{"formula": "La6CoRh2Pd", "sg": "P3m1", "xc": "ML-r2SCAN", "intraband plasma frequency [eV]": 2.6}
{"formula": "Y3Ni6Ge5", "sg": "Immm", "xc": "ML-r2SCAN", "intraband plasma frequency [eV]": 3.1}
{"formula": "CaPd2Ge2", "sg": "Pnma", "xc": "ML-r2SCAN", "intraband plasma frequency [eV]": 3.9}
{"formula": "LaScZrIr2", "sg": "I-4m2", "xc": "ML-r2SCAN", "intraband plasma frequency [eV]": 3.3}
{"formula": "Nd3Zn13NiSn3Pd5", "sg": "C2", "xc": "ML-r2SCAN", "intraband plasma frequency [eV]": 3.2}
{"formula": "MgPt3B2", "sg": "P6222", "xc": "ML-r2SCAN", "intraband plasma frequency [eV]": 2.1}
{"formula": "Hf12AlZn12Ni3Ir4", "sg": "I4/mmm", "xc": "ML-r2SCAN", "intraband plasma frequency [eV]": 2.4}
{"formula": "Zr2TiC3", "sg": "C2/m", "xc": "ML-r2SCAN", "intraband plasma frequency [eV]": 3.5}
{"formula": "LiMn2Al2Zn5", "sg": "Fm-3m", "xc": "an ML model of the bands' velocities (r2SCAN, with PBEsol's spin-orbit correction)", "r2SCAN plasma frequency [eV]": 4.5}
{"formula": "LaZn12Rh2W4", "sg": "P1", "xc": "ML-r2SCAN", "intraband plasma frequency [eV]": 2.7}
{"formula": "Ni6Ge5S2", "sg": "Pmmn", "xc": "ML-r2SCAN", "intraband plasma frequency [eV]": 3.6}
{"formula": "Ca9Sn12Bi2Pb4", "sg": "Imm2", "xc": "ML-r2SCAN", "intraband plasma frequency [eV]": 2.8}
{"formula": "Ba6Sc3MnGa18", "sg": "I4/m", "xc": "ML-r2SCAN", "intraband plasma frequency [eV]": 2.2}
{"formula": "Sr5Ni2Sb", "sg": "I4/mcm", "xc": "ML-r2SCAN", "intraband plasma frequency [eV]": 1.7}
{"formula": "LaZrRh2", "sg": "P4/mmm", "xc": "ML-r2SCAN", "intraband plasma frequency [eV]": 4.7}
{"formula": "Sc12RhIn3", "sg": "P4/mmm", "xc": "ML-r2SCAN", "intraband plasma frequency [eV]": 1.9}